Rough figures, taken from calculations and perturbed at random.

Applied to the (Li_Al–Be_Al) defect complex in wurtzite aluminium nitride (P6₃mc, no. 186), approximate r2SCAN gives the pair binding energy (Be_Al⁰ + Li_Al⁺ → (Be_Al-Li_Al)⁺, isolated defects minus complex) as 0.04 eV.
Applied to 1L-In2Se3-tet/1L-PtTeS (remark: unreliable, as it has next to no gap), approximate r2SCAN+rVV10 with HSE06 band edges gives the E_c(top layer) - E_c(bottom layer) as about 0.9 eV.
Modelling Niᵢ diffusion in hexagonal zinc(II) oxide (ZnO) (P6₃mc, no. 186, wurtzite, +2 charge state, unpaired electrons: 2) with approximate r2SCAN, one finds that the upper limit of the migration energy for three-dimensional diffusion is about 1.0 eV.
For the (V_F–Na_Ca) defect complex in cubic calcium difluoride (CaF₂) (Fm-3m, no. 225), the pair binding energy (neutral pair from neutral constituents, isolated defects minus complex) expected from approximate HSE06 is 7.11 eV.
What does approximate PBE0 give for the E(3+/+) - E_VBM of the (Hᵢ–Si_Zn) defect complex in wurtzite zinc(II) oxide (P6₃mc, no. 186)? 2.61 eV.
Approximate HSE06 pair binding energy (neutral pair from neutral constituents, isolated defects minus complex) for the (P_Si–Mg_Si) defect complex in α-quartz silicon dioxide (remark: the host may rearrange around Mg_Si(0)): 6.0 eV.
What does approximate r2SCAN give for the interfacial segregation energy (Si bulk reference) of O as an interstitial at the interface of Ge on Si(001) (0.84×10¹⁴ per cm²) (remark: a nearly equal site gives another shift)? about -0.11 eV.
Approximate r2SCAN+rVV10 with HSE06 band edges E_v(bottom layer) - E_v(top layer) for 1L-SnSe₂/1L-HfNCl (remark: this method failed a lab check: barrier for holes): -1.0 eV.
For the (Hᵢ–V_O) defect complex in sinoite (disilicon dinitride oxide) (remark: the atom fills the vacancy), the pair binding energy (neutral pair from neutral constituents, isolated defects minus complex) expected from approximate HSE06 is about 1.41 eV.
For the (B_Si–B_Si) defect complex in 4H-carborundum, approximate HSE06 gives the pair binding energy (neutral pair from neutral constituents, isolated defects minus complex) as about 1.43 eV.
